{"compound": "Tl2Na2RbK3Br8", "space_group": "Pm", "method": "ML-r2SCAN+rVV10", "effective mass of electrons [mₑ]": 0.76}
{"compound": "LaGa3O6", "space_group": "Pbca", "system": "F on O's site", "method": "ML-DFT-HSE06", "remark": "further charges may be stable", "donor level (+/0) above E_v [eV]": 4.66}
{"compound": "orthorhombic SrSi6N8(100)/monoclinic LaTaO4(100) heterostructure", "method": "ML-r2SCAN+rVV10 with HSE06 band edges", "ΔE_v (SrSi6N8 relative to LaTaO4) [eV]": 1.89}
{"compound": "SrSnO3/LaAl0.25Sc0.75O3 on BiScO3(001)", "method": "an ML model of a dielectric-dependent hybrid with spin–orbit coupling", "remark": "this method failed a lab check", "ΔE_v (SrSnO3 relative to LaAl0.25Sc0.75O3) [eV]": -0.69}
{"compound": "amorphous 88TeO2·12BaO", "method": "ML-r2SCAN+rVV10", "remark": "a learned potential made the glass", "E_form [eV atom⁻¹]": -1.31}
{"compound": "GaAuO2", "space_group": "R-3m", "system": "at 300 K", "method": "ML-DFT-r2SCAN", "isotopically pure lattice thermal conductivity [W/mK]": 24.2}
{"compound": "C16H15NO", "space_group": "P1", "method": "ML-r2SCAN+rVV10", "hole effective mass m_h* [mₑ]": 9.4}
{"compound": "YCoO4", "space_group": "I4122", "system": "neutral O vacancy, O-rich", "method": "ML-r2SCAN+U", "formation energy E_f [eV]": 0.98}